Surrogate-model predictions

## film of ZrNi$_{3}$(10$\bar{1}$1) on CaCN$_{2}$(11$\bar{2}$0)
ML-r2SCAN+rVV10 results
remark: this method failed a lab check: work of separation
interfacial work of separation: 1.32 J m⁻²

## Pnnm CuSe2(001) on P-3m1 Pr2O2Se(01-11)
ML-r2SCAN+rVV10 results
remark: this method failed a lab check: work of separation
interfacial work of separation: 0.86 J m⁻²

## film of YB$_{4}$(100) on GaP(110)
ML-r2SCAN+rVV10 results
remark: this method failed a lab check: work of separation
interfacial work of separation: 1.6 J m⁻²

## film of AlP(100) on KSmS$_{2}$(10$\bar{1}$4)
ML-r2SCAN+rVV10 results
interfacial work of separation: 0.84 J m⁻²

## Ta$_{2}$C(01$\bar{1}$2)/Ir(001) interface
ML-r2SCAN+rVV10 results
remark: this method has passed no lab check, and failed one on pairs that react
interfacial work of separation: 5.51 J m⁻²

## film of TaNi$_{2}$(110) on La$_{2}$GeI$_{2}$(0001)
ML-r2SCAN+rVV10 results
remark: this method failed a lab check: work of separation
interfacial work of separation: 0.69 J m⁻²

## film of CrO$_{2}$(100) on Ta$_{2}$N(11$\bar{2}$$\bar{1}$)
ML-r2SCAN+rVV10 results
interfacial work of separation: 3.24 J m⁻²

## film of PbF$_{2}$(111) on GaS(0001)
ML-r2SCAN+rVV10 results
interfacial work of separation: 0.25 J m⁻²

## film of VRh$_{3}$(110) on HfO$_{2}$(010) (Pbca)
ML-r2SCAN+rVV10 results
remark: this method failed a lab check: work of separation
interfacial work of separation: 2.52 J m⁻²

## film of Al(100) on MoP$_{2}$(010)
ML-r2SCAN+rVV10 results
interfacial work of separation: 1.64 J m⁻²

## film of BaMg$_{2}$P$_{2}$(10$\bar{1}$1) on Bi$_{2}$O$_{2}$Se(112)
ML-r2SCAN+rVV10 results
interfacial work of separation: 0.88 J m⁻²

## film of BeTe(110) on CuInS$_{2}$(110)
ML-r2SCAN+rVV10 results
interfacial work of separation: 1.33 J m⁻²

## Au(001) on Sr-ended SrSnO3(010) (orthorhombic perovskite structure)
ML-r2SCAN+rVV10 results
remark: this method failed a lab check: a work of adhesion's change between two substrates
interfacial work of separation: 0.96 J m⁻²

## P-31m Ta2N(0001) on P63/mmc Ti2AlN(0001)
ML-r2SCAN+rVV10 results
interfacial work of separation: 6.83 J m⁻²

## film of HoTe(100) on BaAgP(10$\bar{1}$2)
ML-r2SCAN+rVV10 results
remark: this method failed a lab check: work of separation
interfacial work of separation: 0.95 J m⁻²

## film of ferroelectric orthorhombic ZrO$_{2}$(110) on NiSi$_{3}$P$_{4}$(102)
ML-r2SCAN+rVV10 results
interfacial work of separation: 1.9 J m⁻²

## film of ZnGa$_{2}$Te$_{4}$(100) on MgMoN$_{2}$(10$\bar{1}$2)
ML-r2SCAN+rVV10 results
interfacial work of separation: 0.86 J m⁻²

## film of PrMg$_{2}$(110) on Rh(100)
ML-r2SCAN+rVV10 results
interfacial work of separation: 4.21 J m⁻²

## MoB(112)/Hf(0001) interface
ML-r2SCAN+rVV10 results
remark: this method has passed no lab check, and failed one on pairs that react
interfacial work of separation: 4.53 J m⁻²

## Fm-3m CoSi2(111) on P-3m1 BaMg2Sb2(0001)
ML-r2SCAN+rVV10 results
remark: this method failed a lab check: work of separation
interfacial work of separation: 1.17 J m⁻²

## film of Ir(111) on SiC(111)A (F$\bar{4}$3m)
ML-r2SCAN+rVV10 results
remark: this method failed a lab check: work of separation
interfacial work of separation: 5.07 J m⁻²

## film of VRh$_{3}$(100) on cubic TaN(100)
ML-r2SCAN+rVV10 results
interfacial work of separation: 3.68 J m⁻²

## film of In(101) on RuAl(110)
ML-r2SCAN+rVV10 results
interfacial work of separation: 2.79 J m⁻²

## film of BaWO$_{4}$(001) on ZnSnAs$_{2}$(100)
ML-r2SCAN+rVV10 results
interfacial work of separation: 0.75 J m⁻²

## film of CuAl$_{2}$(101) on Ba$_{3}$Nb$_{2}$O$_{8}$(01$\bar{1}$2)
ML-r2SCAN+rVV10 results
remark: this method failed a lab check: work of separation
interfacial work of separation: 0.91 J m⁻²

## Ta$_{2}$C(01$\bar{1}$1)/Pb(111) interface
ML-r2SCAN+rVV10 results
remark: this method has passed no lab check, and failed one on pairs that react
interfacial work of separation: 1.84 J m⁻²

## Cu$_{2}$O(111)/Cu$_{3}$Au(111) interface
ML-r2SCAN+rVV10 results
remark: this method failed a lab check: a work of adhesion's change between two substrates
interfacial work of separation: 1.88 J m⁻²

## film of bcc W(110) on GaS(0001)
ML-r2SCAN+rVV10 results
remark: this method failed a lab check: work of separation
interfacial work of separation: 0.88 J m⁻²

## film of In(110) on Ti$_{2}$N(110)
ML-r2SCAN+rVV10 results
interfacial work of separation: 3.17 J m⁻²

## HfSiO$_{4}$(101)/Os(0001) interface
ML-r2SCAN+rVV10 results
remark: this method failed a lab check: a work of adhesion's change between two substrates
interfacial work of separation: 1.21 J m⁻²

## film of LaFeO$_{3}$(100) on tetragonal BaTiO$_{3}$(110)
ML-r2SCAN+rVV10 results
interfacial work of separation: 2.86 J m⁻²

## film of ScAl$_{3}$(100) on MgGeAs$_{2}$(001)
ML-r2SCAN+rVV10 results
remark: this method failed a lab check: work of separation
interfacial work of separation: 1.9 J m⁻²